Approximate values from a learned model (not simulated directly):

glassy Si0.57Ca0.28Y0.15O0.706N0.626
functional: ML-r2SCAN+rVV10
remark: a learned potential made the glass
mass density ρ_m: 3.29 g/cc

amorphous B78Hf22 oxide
functional: ML-r2SCAN+rVV10
remark: a learned potential made the glass
mass density ρ_m: 3.79 g/cc